Q: What does ML-r2SCAN with HSE06 band edges give for Sc_Ga in orthorhombic Sc₂GaAsN₄ [Pmn2₁] (remark: further charges may be stable)?
A: The (-1/0) acceptor level above the valence band is 2.42 eV.

Q: What does ML-r2SCAN+rVV10 give for TcBr3 [Pmmn]?
A: The effective mass of electrons is 3.2 m₀.